GdBaF5 [C2/c]
functional: ML-r2SCAN + SOC
valence-band spin splitting: 0.0 meV

Al8Cu4Pr [I4/mmm]
functional: ML-r²SCAN
interband ε2 at 3 eV: 21

CoV16Ti6Mg [I4mm]
functional: ML-PBEsol
energetic preference for ferromagnetism over the lowest-lying alternative ordering: -2 meV per magnetic atom

Th4Cr4Te3S9 [Pnma]
functional: ML-r²SCAN
vibrational free energy at 600 K: -153 meV per atom

Al2O3-Nb2O5-TiO2 glass (21.4 mol% TiO2 and 16.1 mol% Nb2O5, balance Al2O3)
functional: ML-r2SCAN+rVV10
remark: a learned potential made the glass
bond length (mean): 1.87 Å

Nb2Ba3AsSeS2F3 [Cmme], temp. 300 K
functional: ML-r²SCAN
heat-capacity-weighted relative anharmonic linewidth (% of phonon frequency): 1.9

La2Ag3Ga4Au [P-4m2]
functional: ML-r²SCAN
L* (CIELAB colour): 80

Ni2Co2SeS7 [P1]
functional: ML-r²SCAN
cv at 298 K: 0.49 J/(g K)

Ti16AlSi3Ni15Ru5 [P-6m2]
functional: ML-r²SCAN
interband ε2 at 1.5 eV: 30

PaLaBa2S6 [P2_1/c]
functional: ML-r2SCAN+rVV10 shifted to the HSE06 gap
refractive index at 589 nm: 2.4

ordered Sr0.5Ca0.5Co2(110) surface [F-43m]
functional: ML-r²SCAN
directionally averaged tensile surface stress: 1.0 N/m

Ir2Ni2Er [I4/mmm]
functional: ML-r²SCAN
interband ε2 at 5 eV: 7.5